Output of a DFT surrogate:

We ran ML-r²SCAN with HSE06 band edges on the Mg self-interstitial (Mgᵢ) in Mg₂Ti₃O₈ (C2/m) (at the chemical potential limit most favorable to the defect) (remark: further charges may be stable) and found that its defect formation energy with E_F halfway between the VBM and CBM is -2.06 eV.

We ran ML-r²SCAN+rVV10 with HSE06 band edges on a vacant Li site (Va_Li) in Li₂Ga₂TeSe₃ (C2) (at the chemical potential limit most favorable to the defect) (remark: further charges may be stable) and found that its defect formation energy with E_F halfway between the VBM and CBM is 0.31 eV.

We ran ML-r²SCAN with HSE06 band edges on an O antisite on the C site (O_C) in B₄CO₄ (Cmc2₁) (at the chemical potential limit most favorable to the defect) (remark: further charges may be stable) and found that its defect formation energy with E_F halfway between the VBM and CBM is 3.30 eV.

When an interstitial H atom (Hᵢ) in Sr₂GaSiP (P2₁/m) (at the chemical potential limit most favorable to the defect) is calculated with ML-r²SCAN+rVV10 with HSE06 band edges (remark: further charges may be stable), the defect formation energy with E_F halfway between the VBM and CBM is 0.71 eV.

When Ga on Ge's site in KBiGeTe3 (P3m1) (in the growth that favours it most) is calculated with ML-r²SCAN+rVV10 with HSE06 band edges (remark: further charges may be stable), the defect formation energy with E_F halfway between the VBM and CBM is 0.52 eV.

We ran an ML model of the study of a defect (r²SCAN, against HSE06's band edges) on an interstitial Li atom (Liᵢ) in orthorhombic BiNbO₄ (remark: further charges may be stable) and found that its energy of formation of the defect with the Fermi energy at the gap centre, in the growth limit that favours it is -0.06 eV.

When Pd incorporated on the Ga sublattice (Pd_Ga) in MgGa₂S₄ (I-4) (at the chemical potential limit most favorable to the defect) is calculated with ML-r²SCAN with HSE06 band edges (remark: further charges may be stable), the defect formation energy with E_F halfway between the VBM and CBM is 2.01 eV.

We ran ML-r²SCAN+rVV10 with HSE06 band edges on Dy on Te's site in Li2CdSiTe2S2 (C2) (in the growth that favours it most) (remark: further charges may be stable) and found that its defect formation energy with E_F halfway between the VBM and CBM is 3.49 eV.

We ran ML-r²SCAN with HSE06 band edges on the Ge self-interstitial (Geᵢ) in Zn₂GeSe₄ (Pnma) (at the chemical potential limit most favorable to the defect) (remark: further charges may be stable) and found that its defect formation energy with E_F halfway between the VBM and CBM is 2.22 eV.

We ran an ML model of the study of a defect (r²SCAN, against HSE06's band edges) on an interstitial Pd atom (Pdᵢ) in double perovskite Ca₂AlNbO₆ (remark: further charges may be stable) and found that its energy of formation of the defect with the Fermi energy at the gap centre, in the growth limit that favours it is 5.20 eV.

We ran ML-r²SCAN with HSE06 band edges on a vacant Ag site (Va_Ag) in AgGaS₂ (I-42d) (at the chemical potential limit most favorable to the defect) (remark: further charges may be stable) and found that its defect formation energy with E_F halfway between the VBM and CBM is 0.00 eV.

When Mg incorporated on the Lu sublattice (Mg_Lu) in LuTaO₄ (I4₁/a) (at the chemical potential limit most favorable to the defect) is calculated with ML-r²SCAN with HSE06 band edges (remark: further charges may be stable), the defect formation energy with E_F halfway between the VBM and CBM is 0.17 eV.